## NiTe₄Ti (P2/m, no. 10)
ML-HSE06 results
predicted bandgap: 0.00 eV

## ClHIK (Pm, no. 6)
ML-HSE06 results
predicted bandgap: 5.12 eV